Learned estimates of DFT results for materials that may not exist

Fr3K2OsO6 (francium potassium osmium oxide) in C2/m
functional: ML-r2SCAN shifted to the HSE06 gap
predicted onset energy in excess of the band gap E_g: 0.08 eV

TiV2Rh8 intermetallic in C2/m
functional: ML-r2SCAN meta-GGA
density: 11 g/cm^3